# Properties predicted by machine learning (not first-principles results)

Ba8Ho10O5(BO3)12 [P-1], Mg on Ho's site by ML-HSE06 hybrid DFT (remark: further charges may be stable; 4f levels left out) → acceptor ionization energy (0/-) 0.8 eV
interface of In0.125Ga0.875As0.25Sb0.75 with In0.0625Ga0.9375Sb, strained to InAs (001) by ML-HSE06+SOC (remark: this method failed a lab check) → barrier height for electrons going from In0.125Ga0.875As0.25Sb0.75 to In0.0625Ga0.9375Sb 0.3 eV
CuRhPtAl [F-43m] by ML-r2SCAN meta-GGA → ωp 5.4 eV
SrMgZn2 [P63/mmc] by ML-r2SCAN meta-GGA → bulk resistivity at room temperature 20 μΩ-cm
NbRh3 (100)/Cu2ZnSnS4 (100) interface, fit 2 by ML-r²SCAN+rVV10 (remark: this method failed a lab check) → work per unit area to separate the interface into two free surfaces 2.9 J/m²
Cr [Im-3m], S as a dilute alloying solute by ML-r2SCAN meta-GGA → impurity solution energy relative to its pure element 1.3 eV
V2O5 [Pnma], Cr-for-vanadium substitution (Cr_V) by ML-DD-RSH-CAM (remark: further charges may be stable) → acceptor ionization energy (0/-) 2.7 eV
SrPtAu3 [P-1] by ML-r2SCAN meta-GGA → ωp 3.7 eV
Nb2Re5SnSi2 [P4/mbm] by ML-r2SCAN meta-GGA → ωp 2.9 eV
amorphous Y37Si33Al30 oxide by an ML model of a learned potential → volumetric mass density 3.6 g/cm3
DyMn2Si2 [I4/mmm] by ML-r2SCAN meta-GGA → ωp 2.8 eV
CaMo2Pt3O7 [Pm-3n] by ML-r2SCAN meta-GGA → G 56 GPa